Surrogate-model predictions

ML-r²SCAN+rVV10 run on orthorhombic ditungsten carbide (111) grown on fcc gold(111) finished: W_sep = 3.43 J/m²
ML-r²SCAN+rVV10 run on cubic boron arsenide (111)B grown on rhombohedral yttrium oxyfluoride (0001) finished: W_sep = 0.71 J/m²
ML-r²SCAN+rVV10 run on F-43m Li2AgSb(100) on P-3m1 La2O3(0001) finished: W_sep = 0.86 J/m²
ML-r²SCAN+rVV10 run on tetragonal dinickel boride (110) grown on orthorhombic SrGd₂O₄(001) (remark: this method failed a lab check: work of separation) finished: W_sep = 1.49 J/m²
ML-r²SCAN+rVV10 run on monoclinic AlGa₃N₄(010) [wurtzite (11-20)] grown on tetragonal tungsten trioxide (001) finished: W_sep = 0.94 J/m²
ML-r²SCAN+rVV10 run on hexagonal PtSb(101̄0) grown on cubic NiMnSb(111) finished: W_sep = 2.3 J/m²
ML-r²SCAN+rVV10 run on rock-salt cadmium oxide (100) grown on tetragonal silver aluminum selenide (110) finished: W_sep = 1.02 J/m²
ML-r²SCAN+rVV10 run on Al₃Sc(111)/rock salt-structured lithium fluoride (001) interface (remark: this method failed a lab check: a work of adhesion's change between two substrates) finished: W_sep = 0.43 J/m²
ML-r²SCAN+rVV10 run on hexagonal LaGa₂(0001) grown on cubic ScPd₃(111) finished: W_sep = 3.08 J/m²
ML-r²SCAN+rVV10 run on rutile ruthenium dioxide (101) grown on tetragonal Ta₃B₂(111) finished: W_sep = 4.63 J/m²
ML-r²SCAN+rVV10 run on trigonal Cs₂PtC₂(101̄0) grown on monoclinic AlGa₃N₄(010) [wurtzite (11-20)] finished: W_sep = 0.52 J/m²
ML-r²SCAN+rVV10 run on monoclinic zinc pyrovanadate (110) grown on trigonal samarium oxysulfide (0001) finished: W_sep = 1.24 J/m²
ML-r²SCAN+rVV10 run on I-42m V3S(110) on Fm-3m LaTe(100) finished: W_sep = 1.36 J/m²
ML-r²SCAN+rVV10 run on hexagonal tantalum disilicide (0001) grown on trigonal CaCd₂Sb₂(0001) (remark: this method failed a lab check: work of separation) finished: W_sep = 1.71 J/m²
ML-r²SCAN+rVV10 run on orthorhombic IrGe(001) grown on hexagonal samarium(0001) finished: W_sep = 3.6 J/m²
ML-r²SCAN+rVV10 run on hexagonal niobium nitride (101̄0) grown on rock-salt nickel oxide (100) (remark: this method failed a lab check: work of separation) finished: W_sep = 2.49 J/m²